Approximate values: calculated results with some random noise added.

The approximate r2SCAN data give the change in the band offsets of In0.25Ga0.75As relative to GaAs for substitutional B on the Ga or In site at the In0.25Ga0.75As/GaAs(001) heterointerface (1.56×10¹⁴/cm²) as 0.00 eV.
For reference, the approximate r2SCAN change in the band offsets of In0.25Ga0.75N relative to GaN for the In0.25Ga0.75N/GaN(0001) heterostructure with an interfacial N atom replaced by P (2.85×10¹⁴/cm²) is about -0.15 eV.
For the change in the band offsets of In0.25Ga0.75N relative to GaN of interstitial Cl at the In0.25Ga0.75N/GaN(0001) interface (2.85×10¹⁴/cm²), approximate HSE06 yields 1.01 eV.
Question: For Bi in place of As at the interface of In0.5Al0.5As on In0.5Ga0.5As(001) (1.44×10¹⁴ per cm²), what is the change in the band offsets of In0.5Al0.5As relative to In0.5Ga0.5As in approximate HSE06? Answer: about 0.0 eV.
Note that the approximate r2SCAN band line-up shift (Si0.75Ge0.25 minus Si) for O_i at the Si0.75Ge0.25/Si(001) heterointerface (1.69×10¹⁴/cm²) (remark: the alloy is an ordered stand-in; a nearly equal site gives another shift) is 0.06 eV.
The approximate r2SCAN number for the band line-up shift (GaAs minus Ge) of Si_Ge at the GaAs/Ge(001) heterointerface (0.78×10¹⁴/cm²) is about 0.0 eV.
If approximate r2SCAN is used for B in place of Al or Ga at the interface of Al0.5Ga0.5As on GaAs(001) (1.56×10¹⁴ per cm²), the resulting change in the band offsets of Al0.5Ga0.5As relative to GaAs is 0.0 eV.
Approximate r2SCAN predicts the band line-up shift (GaAs minus Ge) for Sn_Ge at the GaAs/Ge(110) heterointerface (1.46×10¹⁴/cm²) to be 0.01 eV.
If you need the band offset shift (Si − Si0.75Ge0.25) for N in place of Ge or Si at the interface of Si on Si0.75Ge0.25(001) (0.83×10¹⁴ per cm²) (remark: another sort of site lies lower; the alloy is an ordered stand-in; a nearly equal site gives another shift), approximate r2SCAN gives about 0.0 eV.
Method: approximate r2SCAN; property: band line-up shift (GaAs minus Ge); structure: Sn_Ge at the GaAs/Ge(001) heterointerface (1.55×10¹⁴/cm²); value: -0.02 eV.
The change in the band offsets of Al0.5Ga0.5As relative to GaAs that approximate r2SCAN assigns to the Al0.5Ga0.5As/GaAs(001) heterostructure with an interfacial As atom replaced by Sb (0.78×10¹⁴/cm²) is about 0.0 eV.
